compound; symmetry; method; ω_p [eV]
NiY6Sb2; P-62m; ML-r2SCAN+rVV10; 2.11
AuIrGa2Ti5Ba; Cmcm; ML-r2SCAN; 2.20
Pt3In14Tl4Ca15; C2/m; ML-r2SCAN; 2.56
Co3Au4MgBa2; P-4m2; ML-r2SCAN; 2.44
Sc4IrCu3; R-3m; ML-r2SCAN; 4.43
Pt5Pd4Ru; P4/mmm; ML-r2SCAN; 5.91
Ba8In2Ge; C2/m; ML-r2SCAN; 1.22
Al2VCrRu; P-1; ML-r2SCAN; 2.16
Nb3Mo2Se3; Immm; ML-r2SCAN; 3.46
Nb4V2Ga3C3; C2/c; ML-r2SCAN; 3.35
Al2Ga3Ag3; C2/m; ML-r2SCAN; 6.69
Ga2PtRu; P4/mmm; ML-r2SCAN; 5.24
Ti4MnS8; R-3m; ML-r2SCAN+rVV10; 2.39
Ga5Co4Fe; P2/m; ML-r2SCAN; 3.00
Sc2GaAg6Au8; P4/mmm; ML-r2SCAN; 5.14
Al3ZnFe2; R-3m; ML-r2SCAN; 2.76